Estimates for ideal, clean interfaces

According to surrogate r²SCAN+rVV10, the hexagonal Pt₂Ge (101̄1)/cubic BaTe (100) interface (remark: this method failed a lab check: work of separation) has a work of separation of 1.15 J/m².

According to surrogate r²SCAN+rVV10, the FeB-type ZrGe (001)/tetragonal AgAlSe₂ (101) interface (remark: this method failed a lab check: work of separation) has a work of separation of 1.16 J/m².

According to surrogate r²SCAN+rVV10, the cubic Fe (100)/trigonal Nd₂O₂S (0001) interface (remark: this method failed a lab check: work of separation) has a work of separation of 1.53 J/m².

At the surrogate r²SCAN+rVV10 level, the rhombohedral Ge₄As₂Te₇ (0001)/cubic NaBr (110) interface shows a work of separation of 0.21 J/m².

At the surrogate r²SCAN+rVV10 level, the hexagonal Ni₃N (112̄1)/tetragonal Cu₂ZnGeS₄ (103) interface (remark: this method failed a lab check: work of separation) shows a work of separation of 1.72 J/m².

At the surrogate r²SCAN+rVV10 level, the fcc Pt (111)/cubic ThN (100) interface shows a work of separation of 4.02 J/m².

At the surrogate r²SCAN+rVV10 level, the tetragonal BaZrN₂ (001)/hexagonal MoTe₂ (0001) interface shows a work of separation of 0.5 J/m².

At the surrogate r²SCAN+rVV10 level, the fluorite-type PtIn₂ (110)/tetragonal NbTe₄ (100) interface shows a work of separation of 0.89 J/m².

At the surrogate r²SCAN+rVV10 level, scheelite-type CaWO₄ (001) with a Cu (111) overlayer (remark: this method failed a lab check: a work of adhesion's change between two substrates) shows a work of separation of 0.53 J/m².

At the surrogate r²SCAN+rVV10 level, the orthorhombic Cu₃Sn (001)/orthorhombic AlInN₂ (110) [wurtzite (10-10)] interface (remark: this method failed a lab check: work of separation) shows a work of separation of 1.66 J/m².

According to surrogate r²SCAN+rVV10, Fm-3m NdS(100) on F-43m ZnS(100) (remark: this method failed a lab check: work of separation) has a work of separation of 0.99 J/m².

According to surrogate r²SCAN+rVV10, I41md NbP(101) on P4/mmm TiAlN2(001) [rock salt (100)] has a work of separation of 2.27 J/m².

According to surrogate r²SCAN+rVV10, the tetragonal Bi₂O₂Te (103)/rhombohedral RbSmO₂ (101̄4) interface has a work of separation of 0.73 J/m².

At the surrogate r²SCAN+rVV10 level, Fd-3m ZrW2(110) on Pm-3m ErMg(110) shows a work of separation of 3.6 J/m².

At the surrogate r²SCAN+rVV10 level, I4/mcm Hf2Si(101) on I4/mmm Sm2O2Te(101) (remark: this method failed a lab check: work of separation) shows a work of separation of 1.75 J/m².

At the surrogate r²SCAN+rVV10 level, F-43m YPtSb(110) on F-43m GaP(110) shows a work of separation of 1.24 J/m².

According to surrogate r²SCAN+rVV10, Pm-3n W(100) on R-3m BaTiF6(10-10) (remark: this method failed a lab check: work of separation) has a work of separation of 0.83 J/m².

According to surrogate r²SCAN+rVV10, the B2 TbMg (110)/bcc Ta (100) interface has a work of separation of 2.62 J/m².

At the surrogate r²SCAN+rVV10 level, the hexagonal TiB₂ (101̄2)/cubic PbSe (100) interface (remark: this method failed a lab check: work of separation) shows a work of separation of 2.3 J/m².

At the surrogate r²SCAN+rVV10 level, the hexagonal PtSb (101̄0)/hexagonal MoSe₂ (0001) interface (remark: this method failed a lab check: work of separation) shows a work of separation of 0.34 J/m².

At the surrogate r²SCAN+rVV10 level, the bcc W (100)/orthorhombic Fe₃Al₂Si₄ (010) interface shows a work of separation of 4.84 J/m².

At the surrogate r²SCAN+rVV10 level, the tetragonal CoPt (001)/loellingite FeAs₂ (101) interface (remark: this method failed a lab check: work of separation) shows a work of separation of 3.37 J/m².

According to surrogate r²SCAN+rVV10, AgMg(110) on Ta-ended TaN(10−12) (tungsten carbide structure) (remark: this method has passed no lab check, and failed one on pairs that react) has a work of separation of 2.61 J/m².

According to surrogate r²SCAN+rVV10, the tetragonal SrGa₄ (103)/orthorhombic Hf₃AlN (010) interface has a work of separation of 2.87 J/m².

According to surrogate r²SCAN+rVV10, the cuprite Cu₂O (111)/monoclinic NiPS₃ (001) interface has a work of separation of 0.49 J/m².

At the surrogate r²SCAN+rVV10 level, Pm-3m LaPd3(100) on Pnma Ni3B(010) shows a work of separation of 3.44 J/m².

According to surrogate r²SCAN+rVV10, the hexagonal Ta₄AlC₃ (0001)/tetragonal V₃B₂ (110) interface has a work of separation of 5.81 J/m².

According to surrogate r²SCAN+rVV10, the hexagonal Zr₅Si₃ (101̄0)/perovskite GdScO₃ (001) interface (remark: this method failed a lab check: work of separation) has a work of separation of 2.58 J/m².

According to surrogate r²SCAN+rVV10, the trigonal SrMg₂N₂ (0001)/chalcopyrite AgAlTe₂ (101) interface has a work of separation of 0.67 J/m².

According to surrogate r²SCAN+rVV10, the tetragonal Hf₃Te₂ (001)/tetragonal Pd₄Se (100) interface has a work of separation of 1.46 J/m².

According to surrogate r²SCAN+rVV10, Im-3m V(110) on P63/mcm Hf5Al3N(10-11) has a work of separation of 3.89 J/m².

According to surrogate r²SCAN+rVV10, the CsCl-type NdZn (110)/B2 TiRe (111) interface has a work of separation of 3.55 J/m².